All values below are estimates from a machine-learned model of what the named method would give, not calculations or measurements. Some random noise has been added.

The estimated HSE06 number for the E_bind (positive means attraction) for neutral pair from neutral constituents of the (Li(i)–Sb(N)) defect complex in 2H-aluminum nitride is about 0.5 eV.
Estimated HSE06 | an yttrium atom occupying a hafnium lattice site adjacent to an interstitial palladium atom (Y_Hf–Pd_i) in HfO2 (Pca2_1, #29) | E_bind for neutral defects (positive = bound) | 5.22 eV
For the E_bind (positive = bound) for neutral pair from neutral constituents for the (V(O)–Bi(O)) defect complex in o-hafnium dioxide (Pca2₁), the estimated HSE06 value is about 4.3 eV.
Entry for a pair made of substitutional selenium on the arsenic site and tungsten at an interstitial site in cubic BAs (F4̄3m): estimated HSE06 binding energy of the complex (> 0 is attractive) for neutral defects = about 0.59 eV.
Note on a palladium interstitial paired with a carbon vacancy in 3C-carborundum: Eb (> 0 is attractive) for neutral defects with estimated HSE06 is 6.11 eV.
For a system consisting of the (Zr_{i}–Pd_{i}) defect complex in alpha-Al2O3 (No. 167), the estimated HSE06 binding energy E_b (energy cost of separating the pair) for neutral defects is 2.7 eV.
Our estimated HSE06 estimate of the binding energy of the complex (neutral defects, energy released on pairing) for substitutional Br on the As site adjacent to B in an interstitial position in B3 aluminum arsenide is 1.61 eV.
